1. KTaH2I4Cl4 in Pc: ML-r2SCAN+rVV10 shifted to the HSE06 gap refractive index at long wavelengths 2.07
2. CsK6Be8PS11O3 in P1: ML-r2SCAN shifted to the HSE06 gap refractive index at long wavelengths 1.88
3. Ba3InCo2ReO11 in Cmce: ML-r2SCAN shifted to the HSE06 gap refractive index at long wavelengths 2.24
4. Mg2InAlO5 in Cmcm: ML-r2SCAN shifted to the HSE06 gap refractive index at long wavelengths 1.78